Estimates, from a fitted model

ML-estimated Debye temperature [K]
Cd<sub>3</sub>Ga<sub>4</sub>Se<sub>9</sub> | 216
BaErNiTe<sub>3</sub> | 183
Co<sub>2</sub>SnPd<sub>3</sub>Se<sub>3</sub>O<sub>7</sub> | 297
TmCoAg5 | 226
NaMg<sub>4</sub>As<sub>3</sub>Se<sub>12</sub> | 214
AuFS | 151
YSnCo2 | 340
CeSi<sub>4</sub>Rh<sub>4</sub> [P4<sub>2</sub>/nmc] | 404
Au<sub>0.67</sub>Pd<sub>0.33</sub>Te<sub>2</sub> | 177
Li<sub>0.88</sub>Nb<sub>3</sub>O<sub>0.21</sub>N<sub>3.79</sub> | 542
Ti<sub>2</sub>Lu<sub>3</sub>Ge<sub>3</sub> | 311
La<sub>1.4</sub>Sr<sub>0.56</sub>Ba<sub>0.24</sub>Ca<sub>0.8</sub>Mn<sub>2</sub>O<sub>7</sub> | 462
Os17Te15 | 237
YV2Ga20 | 289
Eu<sub>9</sub>Mg<sub>4</sub>Bi<sub>9</sub> | 168
HfIn<sub>5</sub>Rh | 219